We used a machine-learned model to estimate what the named method would give for every value below; these are not calculations or measurements. Some random noise has been added.

The binding energy (positive if they attract) (between neutral defects) for the manganese-scandium pair (Mn<sub>Si</sub>–Sc<sub>Si</sub>) in Si-I, according to ML-estimated DFT-HSE06, is 1.9 eV.
If ML-estimated DFT-HSE06 is used for the defect in diamond-cubic Ge made by adding one H atom in an interstitial position to the vacancy-dopant cluster CV, the resulting trapping energy (energy released when the neutral cluster binds one more neutral interstitial) is about 3.1 eV.
For the interstitial binding energy (relative to the existing neutral cluster and a distant neutral interstitial, positive if bound) of the defect in diamond-cubic Ge (Fd-3m) made by adding a single Mo interstitial to a dopant-vacancy complex of composition Mg4V, ML-estimated DFT-HSE06 yields 2.5 eV.
Entry for a Mg-on-Ge substitution neighboring a Sn-on-Si substitution (MgGe–SnSi) in zinc-blende Si<sub>0.5</sub>Ge<sub>0.5</sub> (#216, ordered alloy phase): ML-estimated DFT-HSE06 E<sub>bind</sub> for neutral defects (positive = bound) = 0.51 eV.
Entry for Al on Ge's site next to Cd on Si's site in zinc-blende SiGe (F-43m, an ordered alloy): ML-estimated DFT-HSE06 binding energy of the complex (positive = bound) for neutral pair from neutral constituents = 0.4 eV.
ML-estimated DFT-HSE06 interstitial binding energy (relative to the existing neutral cluster and a distant neutral interstitial, positive if bound) for the Mn interstitial attached to a cluster of three Zn substituted next to a vacancy in diamond cubic elemental silicon: about 2.1 eV.
Note on W<sub>Ge</sub>–Se<sub>Ge</sub> in Ge: complex binding energy for neutral defects (isolated defects minus complex) with ML-estimated DFT-HSE06 is 1.4 eV.
For the complex binding energy for neutral defects (isolated defects minus complex) for Be on Si's site next to Cu on Ge's site in zinc-blende SiGe (F-43m, an ordered alloy), the ML-estimated DFT-HSE06 value is 0.4 eV.
The ML-estimated DFT-HSE06 result for the binding energy (positive if they attract) (between neutral defects) of the S–Pt complex (S_Si–Ptᵢ) in silicon-I is 1.4 eV.
System: Te_Ge-H_Ge in α-Ge; functional: ML-estimated DFT-HSE06; E_b for neutral defects (> 0 is attractive): 2.58 eV.
What does ML-estimated DFT-HSE06 give for the complex binding energy (neutral pair from neutral constituents, energy cost of separating the pair) of a sulfur substitutional adjacent to a tin substitutional in diamond cubic Si? about 0.73 eV.
